1. MgSiAsP [Cc, No. 9], iron-on-magnesium substitution, at the chemical potential limit most favorable to the defect: ML-r²SCAN with HSE06 band edges (remark: further charges may be stable) E$_f$(q = +2, E$_F$ = E$_{VBM}$) 1.2 eV
2. Ta$_3$NaO$_8$ [C2/c, No. 15], carbon-on-oxygen substitution, at the chemical potential limit most favorable to the defect: ML-r²SCAN with HSE06 band edges (remark: further charges may be stable) E$_f$(q = +2, E$_F$ = E$_{VBM}$) -1.9 eV
3. ZnHgO$_2$ [Pmn2$_1$, No. 31], native oxygen interstitial, at the chemical potential limit most favorable to the defect: ML-r²SCAN with HSE06 band edges (remark: further charges may be stable) E$_f$(q = +2, E$_F$ = E$_{VBM}$) 1.8 eV
4. AlInNi$_2$Te$_4$ [Pm, No. 6], indium antisite on the nickel site, at the chemical potential limit most favorable to the defect: ML-r²SCAN with HSE06 band edges (remark: further charges may be stable) E$_f$(q = +2, E$_F$ = E$_{VBM}$) 0.5 eV